Surrogate-model predictions

ML-estimated HSE06 predicts that As on O's site next to interstitial Cr in monoclinic ZrO2 (P21/c) has a Fermi-level-dependent binding energy at the conduction band's bottom of 0.38 eV.

ML-estimated HSE06 gives the Be_i-Fe_i complex in anatase TiO2 a binding energy (attraction positive) for Be_i(+2) + Fe_i(+1) → Be_i–Fe_i(+3) of -0.2 eV.

ML-estimated HSE06 gives a single O vacancy in the first coordination shell of one Fe atom in place of a host Sn atom in rutile SnO2 a binding energy of the pair in charge state +3 of -0.43 eV.

ML-HSE06 gives substitutional Sc on the Si site next to N on the C sublattice in 3C-SiC (F-43m) a binding energy (positive if they attract) (N_C(+1) + Sc_Si(-1) → N_C–Sc_Si(0)) of 1.43 eV.

ML-HSE06 gives a complex of hafnium replacing a magnesium atom and a fluorine interstitial in rock-salt MgO a binding energy (positive if they attract) (between neutral defects) of 5.47 eV.

ML-predicted HSE06 predicts that W replacing an Al atom paired with a Li_i interstitial in theta-Al2O3 (C2/m) has a binding energy for E_F pinned at the conduction band's bottom of 1.55 eV.

ML-estimated HSE06 gives Al on Zn's site next to Ni on Zn's site in wurtzite ZnO (P63mc) a binding energy at E_F = the valence band's top of -0.42 eV.

surrogate HSE06 gives La on the Ga sublattice next to the Li_Zn substitutional defect in crystalline InGaZnO4, with Ga and Zn ordered in rows a binding energy for La_Ga(0) + Li_Zn(-1) → La_Ga–Li_Zn(-1) of 0.15 eV.

ML-predicted HSE06 predicts that the Sn-on-Al substitution adjacent to a single C interstitial in wurtzite AlN (P63mc) has a binding energy (positive if they attract) (Sn_Al(+1) + C_i(0) → Sn_Al–C_i(+1)) of 0.29 eV.

surrogate HSE06 gives the Mn_i-N_i complex in zinc-blende CdTe (F-43m) a binding energy (positive if they attract) (Mn_i(+1) + N_i(0) → Mn_i–N_i(+1)) of 1.04 eV.

ML-predicted HSE06 gives a Ni atom at an interstitial site beside a Mn atom occupying a Hf site in monoclinic HfO2 a binding energy (Fermi level at the host's own trapped hole's level) of -0.75 eV.

ML-estimated HSE06 predicts that Si on Sc's site next to Y on Sc's site in cubic Sc2O3 (Ia-3) has a binding energy of the +1 complex of 0.26 eV.

ML-HSE06 gives a nearest-neighbor pair of Ti replacing an In atom and Ca at an In site in bixbyite In2O3 a complex binding energy for total charge +2 of 0.08 eV.

ML-estimated HSE06 gives substitutional Mn on the Hf site and the Be_Zr substitutional defect on neighbouring sites in Hf0.5Zr0.5O2 in hafnia's polar orthorhombic form, with Hf and Zr in alternate (001) planes a defect-pair binding energy for Be_Zr(0) + Mn_Hf(+1) → Be_Zr–Mn_Hf(+1) of 0.98 eV.

estimated HSE06 gives a complex of the Hf-on-Mo substitution and P at a site normally held by S at nearest-neighbour separation in bulk 2H-MoS2 a E_B (neutral) of 0.4 eV.

ML-HSE06 predicts that the K_Ge-Nb_Ge pair in rutile GeO2 has a binding energy (positive if they attract) (K_Ge(0) + Nb_Ge(+1) → K_Ge–Nb_Ge(+1)) of 0.62 eV.

ML-HSE06 gives a complex of one Re atom in place of a host Be atom and the F interstitial at nearest-neighbour separation in wurtzite BeO (P63mc) a charge-conserving binding energy for Re_Be(+2) + F_i(0) → Re_Be–F_i(+2) of 2.35 eV.

ML-predicted HSE06 predicts that Bi on Ge's site next to interstitial O in germanium has a binding energy at E_F = mid-gap of 0.01 eV.

ML-estimated HSE06 predicts that phosphorus substituting for nitrogen next to a nickel interstitial in wurtzite GaN has a pair binding energy for a Fermi level at the valence band's top of 0.18 eV.

surrogate HSE06 gives Y occupying one Si site next to the Ca_Si substitutional defect in α-quartz SiO2 a binding energy (positive if they attract) (Ca_Si(0) + Y_Si(0) → Ca_Si–Y_Si(0)) of 2.36 eV.

surrogate HSE06 predicts that Al substituting for Si as a nearest neighbour of the Na interstitial in silicon has a binding energy for all-neutral constituents of 1.71 eV.

estimated HSE06 gives a single Sc atom replacing Si and substitutional C on the Si site on neighbouring sites in beta-Si3N4 (P63/m) a binding energy of the complex formed via C_Si(+1) + Sc_Si(0) → C_Si–Sc_Si(+1) of 1.27 eV.

ML-predicted HSE06 gives Cd in place of one Sr atom paired with substitutional P on the O sublattice in antiferrodistortive SrTiO3 a neutral binding energy of 0.61 eV.

ML-HSE06 predicts that the Ca_Si-Cu_i pair in ZrSiO4 (I41/amd) has a pair binding energy (Ca_Si(+1) + Cu_i(+2) → Ca_Si–Cu_i(+3)) of 0.28 eV.

ML-estimated HSE06 gives a nearest-neighbor pair of Si substituting for Ge and substitutional O on the Ge sublattice in SiGe, ordered as zinc blende (the real alloy is random) a binding energy for all-neutral constituents of 0.64 eV.

ML-predicted HSE06 gives a nearest-neighbor pair of a Cl_i interstitial and potassium at a gallium site in β-Ga2O3 (C2/m) a fixed-charge binding energy for K_Ga(0) + Cl_i(+1) → K_Ga–Cl_i(+1) of 1.02 eV.

surrogate HSE06 gives the nearest-neighbour pair of substitutional Ti on the B site and an interstitial Li atom in bulk hexagonal BN a binding energy (positive if they attract) (between neutral defects) of 2.8 eV.

ML-HSE06 predicts that Ba on W's site next to Br on Se's site in bulk 2H-WSe2 has a binding energy (positive if they attract) (Fermi level at the valence band's top) of 0.52 eV.

surrogate HSE06 predicts that a nearest-neighbor pair of interstitial O and Y in place of one Ga atom in zinc-blende GaAs has a binding energy for E_F pinned at the valence band's top of 0.32 eV.

ML-HSE06 gives Hf occupying one Ga site immediately neighbouring an extra Ni atom between lattice sites in zinc-blende GaP (F-43m) a charge-conserving binding energy for Hf_Ga(+1) + Ni_i(+1) → Hf_Ga–Ni_i(+2) of -0.29 eV.

ML-estimated HSE06 predicts that a single Cl atom replacing F and O occupying one F site side by side in fluorite CaF2 has a complex binding energy, Cl_F(0) + O_F(+1) → Cl_F–O_F(+1) of 1.49 eV.

surrogate HSE06 predicts that a complex of Li on the Ga site and Y replacing a Ga atom in CuAu-I ordered InGaAs2 (P-4m2) (an ordered alloy) has a charge-neutral pair binding energy of 0.19 eV.